Approximate values from a learned model for known or invented materials (not calculations):

| Compound | Symmetry | Method | Energy separation to the next conduction band of the same spin [eV] |
|---|---|---|---|
| PuLiNaCl6 | P-31c | ML-r²SCAN+U+rVV10 | 0.00 |
| K3Rb2Te3OsS3 | R-3 | ML-r²SCAN | 0.06 |